Machine-learning estimates, not calculations

| Compound | Method | Remark | Result |
|---|---|---|---|
| cubic SrPd2(100) deposited on orthorhombic CaCl2(010) | surrogate r2SCAN+rVV10 | this method failed a lab check: work of separation | work of separation per unit area 0.59 J m-2 |
| tetragonal Cu2S(100) deposited on rhombohedral NaInSe2(01-12) | surrogate r2SCAN+rVV10 | - | work of separation per unit area 0.47 J m-2 |
| C2/m Ni3Sn4(20-1) on P63/mmc ScTe(10-10) | surrogate r2SCAN+rVV10 | - | work of separation per unit area 1.14 J m-2 |
| cubic Yb(111) deposited on monoclinic NbTe2(20-1) | surrogate r2SCAN+rVV10 | - | work of separation per unit area 1.9 J m-2 |
| L12 NbRh3(111) deposited on trigonal AlPO4(10-10) | surrogate r2SCAN+rVV10 | this method failed a lab check: work of separation | work of separation per unit area 1.03 J m-2 |
| Fm-3m TiN(100) on Imm2 Cu2SnTe3(010) | surrogate r2SCAN+rVV10 | - | work of separation per unit area 0.64 J m-2 |
| Li(110) on BaWO4(001) (scheelite structure) | surrogate r2SCAN+rVV10 | this method failed a lab check: a work of adhesion's change between two substrates | interface separation energy 0.88 J m-2 |
| rhombohedral BaTiO3(11-20) deposited on spinel Co3O4(110) | surrogate r2SCAN+rVV10 | - | work of separation per unit area 2.42 J m-2 |
| fcc Al(100) deposited on trigonal Ag2BaS2(0001) | surrogate r2SCAN+rVV10 | this method failed a lab check: work of separation | work of separation per unit area 1.18 J m-2 |
| cubic ScPt3(111) deposited on cubic SrTl(111) | surrogate r2SCAN+rVV10 | - | work of separation per unit area 2.73 J m-2 |
| Fm-3m CoSi2(111) on Pna21 MgSiN2(100) | surrogate r2SCAN+rVV10 | this method failed a lab check: work of separation | work of separation per unit area 1.97 J m-2 |
| NaCl-type ThGe(100) deposited on rock-salt KI(100) | surrogate r2SCAN+rVV10 | this method failed a lab check: work of separation | work of separation per unit area 0.34 J m-2 |
| tetragonal Sn(100) deposited on tetragonal Pd4S(100) | surrogate r2SCAN+rVV10 | - | work of separation per unit area 2.82 J m-2 |
| Pd(001) on a B-terminated rhombohedral MoB2-type MoB2(0001) substrate | surrogate r2SCAN+rVV10 | this method has passed no lab check, and failed one on pairs that react | interface separation energy 4.14 J m-2 |
| cubic TiIr3(110) deposited on cubic LaMg(111) | surrogate r2SCAN+rVV10 | - | work of separation per unit area 4.06 J m-2 |
| Pmmn Cu3Al(100) on Pnma Ir2Si(010) | surrogate r2SCAN+rVV10 | - | work of separation per unit area 3.86 J m-2 |
| Fm-3m NiSi2(111) on P63/mmc V2AlC(0001) | surrogate r2SCAN+rVV10 | - | work of separation per unit area 4.04 J m-2 |
| cubic BaNbO3(110) deposited on tetragonal TaP(101) | surrogate r2SCAN+rVV10 | - | work of separation per unit area 1.44 J m-2 |
| C15 ZrW2(111) deposited on fluorite-type HgF2(111) | surrogate r2SCAN+rVV10 | this method failed a lab check: work of separation | work of separation per unit area 5.16 J m-2 |
| Immm LiC(011) on Ama2 Sr2SnS4(100) | surrogate r2SCAN+rVV10 | - | work of separation per unit area 0.53 J m-2 |
| WC-type ZrTe(11-20) deposited on cubic LaSn3(111) | surrogate r2SCAN+rVV10 | - | work of separation per unit area 1.19 J m-2 |
| tetragonal V3B2(201) deposited on tetragonal PbTiO3(100) | surrogate r2SCAN+rVV10 | this method failed a lab check: work of separation | work of separation per unit area 2.41 J m-2 |
| B2 ErMg(110) deposited on 413 MAX phase AlTi4N3(0001) | surrogate r2SCAN+rVV10 | - | work of separation per unit area 3.15 J m-2 |
| tetragonal MoO2(100) deposited on cubic ZrN(100) | surrogate r2SCAN+rVV10 | - | work of separation per unit area 2.29 J m-2 |
| hexagonal Ti(0001) deposited on orthorhombic ZrGe2(021) | surrogate r2SCAN+rVV10 | - | work of separation per unit area 3.73 J m-2 |
| monoclinic Gd3BiO3(100) deposited on orthorhombic SrBi2Ta2O9(100) | surrogate r2SCAN+rVV10 | - | work of separation per unit area 1.8 J m-2 |
| Im-3m W(100) on P6322 Ni3N(0001) | surrogate r2SCAN+rVV10 | - | work of separation per unit area 5.29 J m-2 |
| tetragonal AgAlS2(110) deposited on tetragonal GeO2(110) | surrogate r2SCAN+rVV10 | - | work of separation per unit area 0.68 J m-2 |
| B2 HoMg(100) deposited on anti-Ruddlesden–Popper Ca4Bi2O(001) | surrogate r2SCAN+rVV10 | this method failed a lab check: work of separation | work of separation per unit area 1 J m-2 |
| hexagonal Zr5Si3(10-10) deposited on trigonal Tm2O2S(0001) | surrogate r2SCAN+rVV10 | this method failed a lab check: work of separation | work of separation per unit area 2.41 J m-2 |
| CsCl-type NdZn(100) deposited on hexagonal Nb2AlC(0001) | surrogate r2SCAN+rVV10 | - | work of separation per unit area 3.46 J m-2 |
| trigonal CaO2H2(0001) deposited on 6H SiC(0001)A | surrogate r2SCAN+rVV10 | - | work of separation per unit area 1 J m-2 |